Estimates for ideal, clean interfaces

{"formula": "zirconium dihydride (101) (I4/mmm)/silver(111) (Fm-3m)", "xc": "ML-estimated r2SCAN+rVV10", "work of separation W_sep [J m-2]": 1.83}
{"formula": "Ba2PCl(10-14) (R-3m)/gadolinium tantalate (010) (P2/c)", "xc": "ML-estimated r2SCAN+rVV10", "work of separation W_sep [J m-2]": 0.6}
{"formula": "CuZn(110) on Hf-ended HfB2(0001) (aluminium diboride structure)", "xc": "ML-estimated r2SCAN+rVV10", "remark": "this method has passed no lab check, and failed one on pairs that react", "work of separation W_sep [J m-2]": 3.82}
{"formula": "I4/mmm In(101) on I-42d CuBS2(110)", "xc": "ML-estimated r2SCAN+rVV10", "remark": "this method failed a lab check: work of separation", "work of separation W_sep [J m-2]": 0.45}